Crystal; Space group; Method; Imaginary part of the interband dielectric function at 2 eV
cubic Ir₄NbLa₃; Pm3̄m; ML-r2SCAN meta-GGA; 20.0
LaFeRu3B; P6/mmm; ML-r2SCAN meta-GGA; 23.5
tetragonal Pt₄Sr₂Si₃As; P4̄m2; ML-r2SCAN meta-GGA; 13.1
tetragonal HfScSi; P4/nmm; ML-r2SCAN meta-GGA; 18.1
monoclinic ZnAu₄Ga; C2/m; ML-r2SCAN meta-GGA; 12.3
orthorhombic CaSi₂ZrN₄; Imma; ML-r2SCAN meta-GGA; 2.18
rhombohedral Au₄RhLa; R3m; ML-r2SCAN meta-GGA; 22.1
Nb2Sr5Ge; Pbam; ML-r2SCAN meta-GGA; 13.6
hexagonal AlPtPd; P6₃/mmc; ML-r2SCAN meta-GGA; 19.2
rhombohedral NbTiHf₂O; R3; ML-r2SCAN meta-GGA; 22.3
tetragonal RhCu₇Zn₂Ta₆La₄; P4̄m2; ML-r2SCAN meta-GGA; 21.5
orthorhombic Al₃IrZr₃; Cmcm; ML-r2SCAN meta-GGA; 17.2